Values estimated by a neural network.

* Co1 Ni2 Rh1 in P4/mmm, #123: ML-DFT (r2SCAN) E_f 0.00 eV per atom
* B1 Ba2 Br17 Zr6 in Pccm, #49: ML-r2SCAN+rVV10 (remark: without LO-TO splitting) maximum zone-center phonon frequency (no LO-TO splitting) 550 cm^-1
* Ba1 O11 Pt2 Zr4 in C2/c, #15: ML-DFT (r2SCAN) estimated band gap 1.85 eV
* Al1 Li4 Si1 Zn2 in P-6m2, #187: ML-DFT (r2SCAN) ħω_p 4.62 eV